Predictions of a model fitted to DFT for materials that may not exist.

With ML-HSE06, we obtain for W15Mo3V4 in Pmmm a predicted band gap of 0.00 eV.